* orthorhombic SrBi2S4 in Pnma, No. 62: ML-r2SCAN+rVV10 (remark: without LO-TO splitting) maximum zone-center phonon frequency (no LO-TO splitting) 298 1/cm
* tetragonal RbNa2PO4 in I-42m, No. 121: ML-DFT-r2SCAN (remark: without LO-TO splitting) maximum zone-center phonon frequency (no LO-TO splitting) 993 1/cm
* triclinic InTaF6 in P1, No. 1: ML-PBEsol+U (remark: without LO-TO splitting) maximum zone-center phonon frequency (no LO-TO splitting) 679 1/cm
* triclinic KVO2(IO3)2 in P-1, No. 2: ML-DFT-r2SCAN (remark: without LO-TO splitting) maximum zone-center phonon frequency (no LO-TO splitting) 946 1/cm
* triclinic CaHg2F6 in P-1, No. 2: ML-r2SCAN+rVV10 (remark: without LO-TO splitting) maximum zone-center phonon frequency (no LO-TO splitting) 420 1/cm
* orthorhombic SrCaMgP2 in Cmc2_1, No. 36: ML-r2SCAN+rVV10 (remark: without LO-TO splitting) maximum zone-center phonon frequency (no LO-TO splitting) 349 1/cm
* triclinic FrCsAl2F8 in P1, No. 1: ML-DFT-r2SCAN (remark: without LO-TO splitting) maximum zone-center phonon frequency (no LO-TO splitting) 712 1/cm
* monoclinic K4Ba5Fe2Te9 in Pm, No. 6: ML-r2SCAN+rVV10 (remark: without LO-TO splitting) maximum zone-center phonon frequency (no LO-TO splitting) 191 1/cm
* monoclinic Ta2Fe3SbO12 in P2/c, No. 13: ML-r2SCAN+U (remark: without LO-TO splitting) maximum zone-center phonon frequency (no LO-TO splitting) 838 1/cm
* trigonal SrLaGaP3 in P3, No. 143: ML-r2SCAN+rVV10 (remark: without LO-TO splitting) maximum zone-center phonon frequency (no LO-TO splitting) 376 1/cm
* Sr3CaV2O9 in P-1: ML-DFT-r2SCAN (remark: without LO-TO splitting) maximum zone-center phonon frequency (no LO-TO splitting) 893 1/cm
* triclinic CsBe2ScF8 in P-1, No. 2: ML-DFT-r2SCAN (remark: without LO-TO splitting) maximum zone-center phonon frequency (no LO-TO splitting) 898 1/cm
* monoclinic SiGa2PTe2 in Cc, No. 9: ML-r2SCAN+rVV10 (remark: without LO-TO splitting) maximum zone-center phonon frequency (no LO-TO splitting) 525 1/cm
* Tl4NpO5 in I4/m: ML-DFT-r2SCAN (remark: without LO-TO splitting) maximum zone-center phonon frequency (no LO-TO splitting) 570 1/cm
* trigonal ordered Hg0.8Cd0.2Se in P3m1, No. 156: ML-r2SCAN+rVV10 (remark: without LO-TO splitting) maximum zone-center phonon frequency (no LO-TO splitting) 199 1/cm
* BBrO2 in Imm2: ML-r2SCAN+rVV10 (remark: without LO-TO splitting) maximum zone-center phonon frequency (no LO-TO splitting) 1314 1/cm
* orthorhombic La(N3)2 in Fddd, No. 70: ML-DFT-r2SCAN (remark: without LO-TO splitting) maximum zone-center phonon frequency (no LO-TO splitting) 2146 1/cm
* orthorhombic Bi5SiO4 in Pmma, No. 51: ML-DFT-r2SCAN (remark: without LO-TO splitting) maximum zone-center phonon frequency (no LO-TO splitting) 899 1/cm
* Sr12Mg8Te5Se9S6 in C2/c: ML-r2SCAN+rVV10 (remark: without LO-TO splitting) maximum zone-center phonon frequency (no LO-TO splitting) 359 1/cm
* tetragonal CaY3O2N2 in P4/mmm, No. 123: ML-DFT-r2SCAN (remark: without LO-TO splitting) maximum zone-center phonon frequency (no LO-TO splitting) 519 1/cm
* CaLa2S4 in I-42d: ML-r2SCAN+rVV10 (remark: without LO-TO splitting) maximum zone-center phonon frequency (no LO-TO splitting) 287 1/cm
* triclinic Na2Ca2SiGeO7 in P1, No. 1: ML-DFT-r2SCAN (remark: without LO-TO splitting) maximum zone-center phonon frequency (no LO-TO splitting) 960 1/cm
* BaLaSe2F in P4/mmm: ML-r2SCAN+rVV10 (remark: without LO-TO splitting) maximum zone-center phonon frequency (no LO-TO splitting) 334 1/cm
* monoclinic TaO2F in C2/c, No. 15: ML-DFT-r2SCAN (remark: without LO-TO splitting) maximum zone-center phonon frequency (no LO-TO splitting) 981 1/cm